Surrogate-model predictions for materials that may not exist.

formula, space group, method, remark, ω_max(Γ) [cm^-1]
barium cerium neptunium oxide Ba2CeNpO6, Fm-3m, ML-r2SCAN, without LO-TO splitting, 669
Bi2Hf24Zr11Ge11O96, C2, ML-r2SCAN, without LO-TO splitting, 827
yttrium gallium oxide YGaO4, I41/amd, ML-r2SCAN+U, without LO-TO splitting, 902
KP3O8, P21/m, ML-r2SCAN, without LO-TO splitting, 1381
Li8Ta7SbO24, Pnma, ML-PBE0, without LO-TO splitting, 963
MgAlSnAs3, C2221, ML-HSEsol, without LO-TO splitting, 370
yttrium cobalt tungsten oxide YCoWO6, P-31c, ML-r2SCAN, without LO-TO splitting, 822
Fr2KBiF6, Fm-3m, ML-r2SCAN, without LO-TO splitting, 436
FeGaO3, Pnma, ML-r2SCAN+U, without LO-TO splitting, 708
Mg2Ru7O18, P-1, ML-PBEsol+U, without LO-TO splitting, 749
YGeBi13SbO26, P-31c, ML-r2SCAN, without LO-TO splitting, 666
Ag2MgGeO4, I-4, ML-r2SCAN, without LO-TO splitting, 764